Output of a DFT surrogate (not first-principles results):

Compound  Space group  Theory  Remark  Gap slope with pressure [meV/GPa]
C12H16B2CaO6  P-1  ML-r²SCAN+rVV10  -  -115
Cs3Sc2Mn2Br13  P-1  ML-r²SCAN+U+rVV10  -  -80
C14H26MgO6  P-1  ML-r²SCAN+rVV10  -  -5
ErPO  Pnma  ML-r²SCAN  4f levels left out  -14
MgAl6ZnSiO13  R3m  ML-r²SCAN  -  38
BeCaO2  I-42d  ML-r²SCAN  -  10
MgAl2Zn2As2S3  P1  ML-r²SCAN  -  57
VGaSe4  Pbcn  ML-r²SCAN  -  -66
InTiMoO6  P4_2nm  ML-r²SCAN+U  -  -1
Tl3LaO3  P63/m  ML-r²SCAN  -  -74
KAlH4P4O14  P-1  ML-r²SCAN+rVV10  -  101
TlCr2VO6  R3  ML-r²SCAN+U  -  -12
ZnHgSnF6  C2/m  ML-r²SCAN+U  -  -94
NaSr5MgFeO8  P2/c  ML-r²SCAN  -  -10
ordered Na2Ga0.5Al0.5TaO5  Cc  ML-r²SCAN  -  13
Ag2CdTiS4  I-4  ML-r²SCAN  -  -3
GeP4Te7  P-3m1  ML-r²SCAN+rVV10  -  -114
Ag2Bi2O2SeS  P4mm  ML-r²SCAN  -  42
SrAlB3O7  Cmme  ML-r²SCAN  -  16
Sr2ZrTe4  P2_1/m  ML-r²SCAN+rVV10  -  -127
YTaO2S2  P21/c  ML-r²SCAN+rVV10  -  -14
MgMnSF5  P1  ML-r²SCAN+U  -  -21
Mg7Ge2O8(OH)6  P6_3  ML-r²SCAN  -  47
Sr4PdO6  R-3c  ML-r²SCAN  -  6
CaInAlSe4  P4/nbm  ML-r²SCAN+rVV10  -  2
Ba2ScFeCoF11  C2/c  ML-r²SCAN+U  -  -10
BeAs2  P2_1/c  ML-r²SCAN  -  -12
ordered Ag3Ta0.5Nb0.5Te4  P-4m2  ML-r²SCAN+rVV10  -  -12
Sn9H11Zn2N15  P-1  ML-r²SCAN+rVV10  -  5
V4Cd6Co2Ge3S24  P-1  ML-r²SCAN  -  -22
C14H20PtTa4O12Zn  P-1  ML-r²SCAN+rVV10  -  -96
In2MgCrO6  P-1  ML-r²SCAN+U  -  -1